Properties predicted by machine learning (not simulated directly):

SrTbCuN3 [Pnma] by ML-r²SCAN → speed of longitudinal sound waves 5.22 km/s
Ca10Ag8HgO [R3m] by ML-r²SCAN → speed of longitudinal sound waves 3.55 km/s
ScTi2AlN2 [P31m] by ML-r²SCAN → speed of longitudinal sound waves 8.98 km/s
La8Ge3SbTe4 [R-3m] by ML-r²SCAN+rVV10 → speed of longitudinal sound waves 4.09 km/s
NaSeF5 [Pc] by ML-r²SCAN → speed of longitudinal sound waves 3.19 km/s
Cr8FePd2Rh [F-43m] by ML-r²SCAN → speed of longitudinal sound waves 5.62 km/s
Tl2HgIr2Se6 [P2_1/c] by ML-r²SCAN+rVV10 → speed of longitudinal sound waves 2.78 km/s
Pt2LaCu3O7 [Pmmm] by ML-r²SCAN → speed of longitudinal sound waves 5.05 km/s
Y2Pd6B [Fm-3m] by ML-r²SCAN → speed of longitudinal sound waves 4.40 km/s
MnInCu4Ni18 [Cmmm] by ML-r²SCAN → speed of longitudinal sound waves 5.80 km/s
SrMn4S8 [R-3m] by ML-r²SCAN → speed of longitudinal sound waves 4.53 km/s
CsIr3Se3 [P6_3/m] by ML-r²SCAN → speed of longitudinal sound waves 2.89 km/s
Ba3SrGe4O12 [C2] by ML-r²SCAN → speed of longitudinal sound waves 4.77 km/s
LaVCu [Pmma] by ML-r²SCAN → speed of longitudinal sound waves 3.68 km/s
Sr3Ir6Bi2Sb [P-3m1] by ML-r²SCAN → speed of longitudinal sound waves 3.68 km/s
Y3LuBeO7 [P63] by ML-r²SCAN → speed of longitudinal sound waves 6.30 km/s
CuMg14NiO16 [P4/mmm] by ML-r²SCAN → speed of longitudinal sound waves 9.15 km/s
AuSiAs [C2] by ML-r²SCAN → speed of longitudinal sound waves 4.25 km/s
Sr5Zn8Ir3PdAu4 [P2_1/c] by ML-r²SCAN → speed of longitudinal sound waves 3.46 km/s
ordered Sr0.8Ca0.2S [P3_112] by ML-r²SCAN+rVV10 → speed of longitudinal sound waves 5.43 km/s
LaPd3InB [P6/mmm] by ML-r²SCAN → speed of longitudinal sound waves 4.37 km/s
Ir2PdGa3 [P4/mmm] by ML-r²SCAN → speed of longitudinal sound waves 4.60 km/s
SmPtAl2 [Immm] by ML-r²SCAN → speed of longitudinal sound waves 4.68 km/s
C30H18F4 [I-4m2] by ML-r²SCAN+rVV10 → speed of longitudinal sound waves 3.51 km/s